Q: What does ML-r²SCAN with HSE06 band edges give for the β-Ga2O3 (100)/Sc interface (remark: this method failed a lab check)?
A: The electron barrier is 0.06 eV.

Task: estimate the ML-r²SCAN with HSE06 band edges result for the SiGe (110)/Sm interface (remark: this method failed a lab check; 4f levels left out).
Answer: electron barrier 0.63 eV

Q: What does ML-r²SCAN with HSE06 band edges give for the diamond (110)/ZrAg interface (remark: this method failed a lab check)?
A: The electron barrier is 4.37 eV.

Q: What does ML-r²SCAN with HSE06 band edges give for W2B on diamond(111) (remark: this method failed a lab check)?
A: The electron barrier is 4.27 eV.

Task: estimate the ML-r²SCAN with HSE06 band edges result for the AlGaAs2 (110)/PdSn3 interface (remark: this method failed a lab check).
Answer: electron barrier 1.04 eV

Task: estimate the ML-r²SCAN with HSE06 band edges result for Ta5B6 on In2AsP(001) (remark: this method failed a lab check).
Answer: electron barrier 0.05 eV

Task: estimate the ML-r²SCAN with HSE06 band edges result for the AlP (001)/ErGa2 interface (remark: this method failed a lab check; 4f levels left out).
Answer: electron barrier 0.37 eV

Q: What does ML-r²SCAN with HSE06 band edges give for Zr2Co on AlN(0001) (remark: this method failed a lab check)?
A: The electron barrier is 2.79 eV.

Q: What does ML-r²SCAN with HSE06 band edges give for the AlAs (110)/MoB interface (remark: this method failed a lab check)?
A: The electron barrier is 0.72 eV.

Task: estimate the ML-r²SCAN with HSE06 band edges result for the Ge (100)/YAu interface (remark: this method failed a lab check).
Answer: electron barrier 0.22 eV

Q: What does ML-r²SCAN with HSE06 band edges give for the BeTe (001)/ZrAl3 interface (remark: this method failed a lab check)?
A: The electron barrier is 1.60 eV.

Q: What does ML-r²SCAN with HSE06 band edges give for the H-terminated diamond (111)/ScNiSi interface (remark: this method failed a lab check)?
A: The electron barrier is 4.56 eV.

Q: What does ML-r²SCAN with HSE06 band edges give for the GaN (10-10)/Ir interface (remark: this method failed a lab check)?
A: The electron barrier is 1.48 eV.

Task: estimate the ML-r²SCAN with HSE06 band edges result for the c-BN (110)/RuGa interface (remark: this method failed a lab check).
Answer: electron barrier 2.88 eV

Task: estimate the ML-r²SCAN with HSE06 band edges result for the InGaAs2 (110)/VPt3 interface (remark: this method failed a lab check).
Answer: electron barrier -0.06 eV

Q: What does ML-r²SCAN with HSE06 band edges give for YGa2 on InAlP2(001) (remark: this method failed a lab check)?
A: The electron barrier is 0.89 eV.